Estimated by a model fitted to DFT

| Compound | Symmetry | Case | Functional | Remark | Result |
|---|---|---|---|---|---|
| 2H-MoS2 | P63/mmc, no. 194 | Sb–vacancy defect pair (Sb_{Mo}–Vac_{S}) | ML-estimated DFT-HSE06 | - | pair binding energy (Sb_{Mo}^{1-} + Vac_{S}^{0} ⇌ (Sb_{Mo}-Vac_{S})^{1-}, energy cost of separating the pair) 0.39 eV |
| corundum Al2O3 | - | Ru_{i} diffusion, triply positive | ML-predicted DFT-r2SCAN | - | migration barrier 4 eV |
| wurtzite GaN | P63mc | K on Ga's site next to Zn on Ga's site | ML-predicted DFT-HSE06 | - | pair binding energy (K_{Ga}^{1+} + Zn_{Ga}^{0} ⇌ (K_{Ga}-Zn_{Ga})^{1+}, energy cost of separating the pair) 1.1 eV |
| wurtzite AlN | - | Si-on-Al substitution neighboring an interstitial vanadium atom | ML-predicted DFT-HSE06 | shallow levels aren't counted | (2+/1+) double donor level above the valence band 3.49 eV |
| tetragonal SrTiO3 | - | Se_{i} diffusion, doubly negative | ML-DFT-r2SCAN | - | migration barrier 1.46 eV |
| zinc-blende GaAs | F-43m | La on Ga's site next to a vacancy of Ga | surrogate DFT-HSE06 | shallow levels aren't counted | (2-/3-) triple acceptor level above the valence band 0.75 eV |
| cubic GaP | - | S–C defect pair (S_{P}–C_{i}) | ML-predicted DFT-HSE06 | - | pair binding energy (S_{P}^{1+} + C_{i}^{0} ⇌ (S_{P}-C_{i})^{1+}, energy cost of separating the pair) 0.29 eV |
| HfZrO4 | Pc | La on Hf's site next to Sc on Zr's site, an ordered alloy | ML-DFT-HSE06 | - | pair binding energy (neutral pair from neutral constituents, energy cost of separating the pair) 0.96 eV |
| Sc2O3 | Ia-3 | W migration by the interstitial mechanism, bixbyite, charge +4 | ML-DFT-HSE06 | - | migration barrier 2.45 eV |
| 4H-SiC | - | He_{i} diffusion, doubly positive | ML-DFT-r2SCAN | - | migration barrier 1.96 eV |
| monoclinic HfO2 | P21/c, no. 14 | Fe–H defect pair (Fe_{i}–H_{i}) | ML-DFT-HSE06 | - | pair binding energy (neutral pair from neutral constituents, energy cost of separating the pair) 1.86 eV |
| tetragonal HfSiO4 | I41/amd, no. 141 | I–vacancy defect pair (I_{O}–Vac_{Si}) | ML-predicted DFT-HSE06 | - | pair binding energy (I_{O}^{1+} + Vac_{Si}^{1-} ⇌ (I_{O}-Vac_{Si})^{0}, energy cost of separating the pair) 5.35 eV |
| cubic Y2O3 | Ia-3 | In on Y's site next to Na on Y's site | surrogate DFT-HSE06 | - | pair binding energy (In_{Y}^{0} + Na_{Y}^{1-} ⇌ (In_{Y}-Na_{Y})^{1-}, energy cost of separating the pair) 0.28 eV |
| rutile TiO2 | - | Al–Sc defect pair (Al_{Ti}–Sc_{Ti}) | estimated DFT-HSE06 | shallow levels aren't counted | (0/2-) transition level above the valence band 0.62 eV |
| baddeleyite (ZrO2) | - | Ti–Ti defect pair (Ti_{Zr}–Ti_{Zr}) | ML-DFT-HSE06 | - | pair binding energy (neutral pair from neutral constituents, energy cost of separating the pair) 0.11 eV |
| wurtzite BeO | P63mc, no. 186 | C-on-O substitution neighboring an interstitial vanadium atom | estimated DFT-HSE06 | - | pair binding energy (C_{O}^{0} + vanadium_{i}^{2+} ⇌ (C_{O}-vanadium_{i})^{2+}, energy cost of separating the pair) 3.44 eV |
| hexagonal La2O3 | P-3m1 | As on La's site next to C on La's site | estimated DFT-HSE06 | - | pair binding energy (As_{La}^{2-} + C_{La}^{3-} ⇌ (As_{La}-C_{La})^{5-}, energy cost of separating the pair) 0.84 eV |
| 2H-WSe2 | - | Ge–F defect pair (Ge_{W}–F_{i}) | ML-DFT-HSE06 | - | pair binding energy (neutral pair from neutral constituents, energy cost of separating the pair) 0.09 eV |
| zinc-blende Si0.5Ge0.5 | - | Mn–Mn defect pair (Mn_{i}–Mn_{i}), ordered alloy | estimated DFT-HSE06 | shallow levels aren't counted | (2+/1+) double donor level below the conduction band 0.52 eV |
| alpha-quartz GeO2 | - | Al–Li defect pair (Al_{Ge}–Li_{i}) | ML-estimated DFT-HSE06 | - | pair binding energy (Al_{Ge}^{1-} + Li_{i}^{1+} ⇌ (Al_{Ge}-Li_{i})^{0}, energy cost of separating the pair) 1.03 eV |
| cuprite Cu2O | - | Cl–P defect pair (Cl_{O}–P_{Cu}) | ML-predicted DFT-HSE06 | - | pair binding energy (Cl_{O}^{0} + P_{Cu}^{0} ⇌ (Cl_{O}-P_{Cu})^{0}, energy cost of separating the pair) 0.96 eV |
| hcp Co | - | vacancy-mediated C diffusion on the Co sublattice | estimated DFT-r2SCAN | - | migration barrier 0.9 eV |
| tetragonal rutile SnO2 | - | B–vacancy defect pair (B_{Sn}–Vac_{O}) | ML-estimated DFT-HSE06 | - | pair binding energy (B_{Sn}^{1-} + Vac_{O}^{2+} ⇌ (B_{Sn}-Vac_{O})^{1+}, energy cost of separating the pair) 2.2 eV |
| zinc-blende GaSb | F-43m | Al on Ga's site next to O on Sb's site | ML-DFT-HSE06 | shallow levels aren't counted | (1+/1-) transition level above the valence band 0.36 eV |